Rough figures, taken from calculations and perturbed at random

AlN (space group P63mc), interstitial Ga diffusion, wurtzite, charge +3 by approximate HSE06 → energy barrier for diffusion (excluding formation) (within the (0 0 1) plane) 1.37 eV